According to ML-HSE06 + SOC, In0.8125Ga0.1875As0.9375Sb0.0625/AlSb on InAs(001) (remark: this method failed a lab check) has a VBO (In0.8125Ga0.1875As0.9375Sb0.0625 − AlSb) of -0.1 eV.
According to ML-HSE06 + SOC, In0.3125Al0.5Ga0.1875As0.0625P0.9375/AlP on GaAs(001) (remark: this method failed a lab check) has a VBO (In0.3125Al0.5Ga0.1875As0.0625P0.9375 − AlP) of 0.2 eV.
According to ML-HSE06 + SOC, the GaSb/InAlSb (62.5% In) interface on InAs(001) (remark: this method failed a lab check) has a VBO (GaSb − In0.625Al0.375Sb) of 0.0 eV.
According to ML-HSE06 + SOC, the InGaAs (87.5% In)/InAlAs (62.5% In) interface on GaSb(001) (remark: this method failed a lab check) has a VBO (In0.875Ga0.125As − In0.625Al0.375As) of 0.1 eV.
At the ML-HSE06 + SOC level, the AlGaSb (75% Al)/InAs interface on InSb(001) (remark: this method failed a lab check) shows a VBO (Al0.75Ga0.25Sb − InAs) of 0.1 eV.
At the ML-HSE06 + SOC level, the In0.625Al0.25Ga0.125As/InAlAs (12.5% In) interface on InP(001) (remark: this method failed a lab check) shows a VBO (In0.625Al0.25Ga0.125As − In0.125Al0.875As) of 0.2 eV.
At the ML-HSE06 + SOC level, In0.375Al0.625As0.9375Sb0.0625/Al0.75Ga0.25As0.625P0.375 on Al0.875Ga0.125P0.6875Sb0.3125(110) (remark: this method failed a lab check) shows a VBO (In0.375Al0.625As0.9375Sb0.0625 − Al0.75Ga0.25As0.625P0.375) of 0.5 eV.
At the ML-HSE06 + SOC level, the Al0.5625Ga0.4375As0.9375Sb0.0625/InAlAs (50% In) interface on InP(110) (remark: this method failed a lab check) shows a VBO (Al0.5625Ga0.4375As0.9375Sb0.0625 − In0.5Al0.5As) of 0.2 eV.
At the ML-HSE06 + SOC level, the AlGaAs (18.75% Al)/In0.5625Ga0.4375As0.9375Sb0.0625 interface on InP(001) (remark: this method failed a lab check) shows a VBO (Al0.1875Ga0.8125As − In0.5625Ga0.4375As0.9375Sb0.0625) of 0.0 eV.
According to ML-HSE06 + SOC, the GeSn (6.25% Sn)/GaAsSb (18.75% Sb) interface on Al0.25Ga0.75As(001) (remark: this method failed a lab check) has a VBO (Ge0.9375Sn0.0625 − GaAs0.8125Sb0.1875) of 0.4 eV.
According to ML-HSE06 + SOC, the AlGaN (56.25% Al)/Mg0.1875Cd0.1875Zn0.625O interface on GaN(0001) (remark: this method failed a lab check) has a VBO (Al0.5625Ga0.4375N − Mg0.1875Cd0.1875Zn0.625O) of -0.3 eV.
At the ML-HSE06 + SOC level, the HgS/Al0.25Ga0.75As0.25Sb0.75 interface on MgS0.3125Se0.6875(001) (remark: this method failed a lab check) shows a VBO (HgS − Al0.25Ga0.75As0.25Sb0.75) of -1.1 eV.
At the ML-HSE06 + SOC level, the In0.9375Ga0.0625As0.3125P0.6875/InGaSb (18.75% In) interface on In0.75Al0.25As(001) (remark: this method failed a lab check) shows a VBO (In0.9375Ga0.0625As0.3125P0.6875 − In0.1875Ga0.8125Sb) of -1.0 eV.
At the ML-HSE06 + SOC level, Si0.15625Ge0.84375/Si0.8125Ge0.1875 on Si0.84Ge0.16(001) (remark: this method failed a lab check) shows a VBO (Si0.15625Ge0.84375 − Si0.8125Ge0.1875) of 0.7 eV.
According to ML-HSE06 + SOC, CdS0.8125Te0.1875/Zn0.0625Cd0.9375S on Zn0.0625Cd0.9375S(001) (remark: this method failed a lab check) has a VBO (CdS0.8125Te0.1875 − Zn0.0625Cd0.9375S) of 0.6 eV.
At the ML-HSE06 + SOC level, GaSb/In0.8125Al0.1875As on InP(001) (remark: this method failed a lab check) shows a VBO (GaSb − In0.8125Al0.1875As) of 0.9 eV.